# Learned estimates of DFT results for known or invented materials (not simulated directly)

* Ga11Ni3Pd3 (No. 71): ML-r²SCAN imaginary part of the dielectric constant due to interband transitions at 1.25 eV 28.4
* Ta3NSe3 (No. 11): ML-r²SCAN imaginary part of the dielectric constant due to interband transitions at 1.25 eV 15.9
* Sn4Ru7B6 (Im-3m): ML-r²SCAN imaginary part of the dielectric constant due to interband transitions at 1.25 eV 22.4
* Ni8Pt2Cu (No. 12): ML-r²SCAN imaginary part of the dielectric constant due to interband transitions at 1.25 eV 39.5
* SrSc4Ni5 (No. 123): ML-r²SCAN imaginary part of the dielectric constant due to interband transitions at 1.25 eV 16.1
* Ga3Mo3C4 (No. 38): ML-r²SCAN imaginary part of the dielectric constant due to interband transitions at 1.25 eV 17.0
* Sr3Ca8Zn6Sn4Pt5 (No. 129): ML-r²SCAN imaginary part of the dielectric constant due to interband transitions at 1.25 eV 18.4
* LaAl4 (No. 74): ML-r²SCAN imaginary part of the dielectric constant due to interband transitions at 1.25 eV 50.8
* SiB7Ir21Rh3 (No. 166): ML-r²SCAN imaginary part of the dielectric constant due to interband transitions at 1.25 eV 44.8
* MnSbTe2Rh (No. 10): ML-r2SCAN+rVV10 imaginary part of the dielectric constant due to interband transitions at 1.25 eV 25.6
* Ta6CuRu3W4 (No. 42): ML-r²SCAN imaginary part of the dielectric constant due to interband transitions at 1.25 eV 42.4
* Pd2Ni2Cu5 (No. 2): ML-r²SCAN imaginary part of the dielectric constant due to interband transitions at 1.25 eV 33.1
* EuTl3 (No. 221): ML-r²SCAN imaginary part of the dielectric constant due to interband transitions at 1.25 eV 35.3
* Y5PTe5 (C2/m): ML-r2SCAN+rVV10 imaginary part of the dielectric constant due to interband transitions at 1.25 eV 2.78
* ZrGe5Al2 (No. 69): ML-r²SCAN imaginary part of the dielectric constant due to interband transitions at 1.25 eV 48.8
* Ca2Pd5In (I4/mmm): ML-r²SCAN imaginary part of the dielectric constant due to interband transitions at 1.25 eV 31.9
* Ta2Pd3Au2 (No. 12): ML-r²SCAN imaginary part of the dielectric constant due to interband transitions at 1.25 eV 26.4
* Li3Zn44Ga2Pd5 (No. 166): ML-r²SCAN imaginary part of the dielectric constant due to interband transitions at 1.25 eV 47.2
* V2C (vanadium hemicarbide) (No. 71): ML-r²SCAN imaginary part of the dielectric constant due to interband transitions at 1.25 eV 32.9
* TiPt6In (No. 123): ML-r²SCAN imaginary part of the dielectric constant due to interband transitions at 1.25 eV 39.7
* Ti2AuAl (Fm-3m): ML-r²SCAN imaginary part of the dielectric constant due to interband transitions at 1.25 eV 22.1
* WRe2Ge (No. 225): ML-r²SCAN imaginary part of the dielectric constant due to interband transitions at 1.25 eV 17.6
* Ag2AuZn (No. 139): ML-r²SCAN imaginary part of the dielectric constant due to interband transitions at 1.25 eV 11.9
* Sr5MgZn8GaAg5 (No. 143): ML-r²SCAN imaginary part of the dielectric constant due to interband transitions at 1.25 eV 27.7
* AgNiFe4 (No. 51): ML-r²SCAN imaginary part of the dielectric constant due to interband transitions at 1.25 eV 22.8
* La3AlZn3Ru (Cmcm): ML-r²SCAN imaginary part of the dielectric constant due to interband transitions at 1.25 eV 32.0
* NiNb6S8 (No. 11): ML-r2SCAN+rVV10 imaginary part of the dielectric constant due to interband transitions at 1.25 eV 15.5
* Pd3NiCu2 (No. 65): ML-r²SCAN imaginary part of the dielectric constant due to interband transitions at 1.25 eV 36.3
* Y2NaAs (No. 166): ML-r2SCAN+rVV10 imaginary part of the dielectric constant due to interband transitions at 1.25 eV 13.1
* YTaSb (No. 8): ML-r²SCAN imaginary part of the dielectric constant due to interband transitions at 1.25 eV 19.4
* SrAg5 (P6/mmm): ML-r²SCAN imaginary part of the dielectric constant due to interband transitions at 1.25 eV 11.5
* BaSi2GaSn (No. 129): ML-r²SCAN imaginary part of the dielectric constant due to interband transitions at 1.25 eV 19.1